Estimates, from a fitted model

For each compound: ML-estimated elastic constant C44 [gigapascals]; ML-estimated Debye temperature [K]
IrSe: 43, 232
In0.12Al0.68Co6.32W0.88: 150, 438
AlMoS: 80, 432
LiAg5Se3 (space group P-62c, No. 190): 16, 166
Sr2Mn2AgP2O2: 50, 287
Na2Dy6Hf6N2O25: 72, 432
Rb9ZnFe6Br2Cl21: 9, 196
Zn0.74Fe0.162Ca0.018Mg0.08Al1.99O4: 140, 757
Ni3WO6: 80, 478
EuV0.95Nb0.05O3: 100, 509
Hf0.6Y0.4O1.909: 90, 496
Cs3BaNi2F9: 17, 253
Mo3Te7: 24, 193
CaN: 39, 457
Se0.4S1.5Ru: 100, 497
Ti0.69V0.31 (space group Im-3m): 38, 278